Estimated by a model fitted to DFT

Crystal, Space group, System, Theory, Result
wurtzite AlN, -, substitutional Te on the N site paired with the Si_Al substitutional defect at nearest-neighbour distance, estimated HSE06, pair binding energy at total charge +2 -0.37 eV
alpha-SnO, P4/nmm, Si_O-Si_Sn complex, estimated HSE06, binding energy (attraction positive) for Si_O(0) + Si_Sn(0) → Si_O–Si_Sn(0) 0.79 eV
zinc-blende CdTe, F-43m, 1NN complex of Al substituting for Cd with the Fe_i defect, ML-predicted HSE06, binding energy of the complex formed via Al_Cd(+1) + Fe_i(+2) → Al_Cd–Fe_i(+3) -0.52 eV
beta-Si3N4, -, Hf_Si-Lu_Si complex, ML-predicted HSE06, neutral binding energy 0.22 eV
Si-I, -, complex of substitutional beryllium on the silicon sublattice and palladium in place of one silicon atom, surrogate HSE06, binding energy (positive if they attract) (Fermi level at mid-gap) 1.22 eV
CuAu-I ordered InGaAs2, P-4m2, "interstitial Li next to interstitial vanadium (V, which isn't a vacancy), an ordered alloy", estimated HSE, "E_bind (Li_{i}^+1 + vanadium_{i}^+2 -> (Li_{i}–vanadium_{i})^+3, > 0 is attractive) -0.42 eV"
monoclinic ZrO2, -, As on O's site next to Zn on Zr's site, ML-HSE06, fixed-charge binding energy for As_O(+5) + Zn_Zr(0) → As_O–Zn_Zr(+5) 3.91 eV
rutile SnO2, -, W_Sn substitutional defect next to one O atom in place of a host Sn atom, estimated HSE06, binding energy of the complex formed via O_Sn(0) + W_Sn(+1) → O_Sn–W_Sn(+1) 1.33 eV
alpha-BeO, -, Ge_Be-Re_Be pair, ML-predicted HSE06, binding energy when E_F lies at the conduction band's bottom -0.47 eV
m-HfO2, -, first-neighbour pair formed by Lu substituting for Hf and Te occupying one O site, ML-predicted HSE06, binding energy for E_F pinned at the host's own trapped hole's level 1.48 eV
rhombohedral perovskite LaAlO3, -, Ta_Al-V_Al pair, ML-estimated HSE06, pair binding energy for a Fermi level at the valence band's top -0.47 eV
wurtzite GaN, P63mc, complex of a Be_i interstitial and a Mn atom at an interstitial site, estimated HSE06, E_B (neutral) 0.92 eV
"crystalline InGaZnO4, with Ga and Zn ordered in rows", -, extra O atom between lattice sites and In at an interstitial site side by side, estimated HSE06, Fermi-level-dependent binding energy at the valence band's top -0.41 eV
α-Al2O3, R-3c, Na_Al-Zr_Al pair, surrogate HSE06, binding energy (positive if they attract) (between neutral defects) 5.86 eV
diamond, -, complex of an interstitial Fe atom and one Zn atom in place of a host C atom at nearest-neighbour separation, ML-estimated HSE06, binding energy (positive if they attract) (Zn_C(-1) + Fe_i(+1) → Zn_C–Fe_i(0)) 3.82 eV
h-BN, -, sulfur atom occupying a nitrogen site paired with scandium replacing a boron atom, surrogate HSE06, stabilization energy of the pair in S_N(0) + Sc_B(-1) → S_N–Sc_B(-1) 2.03 eV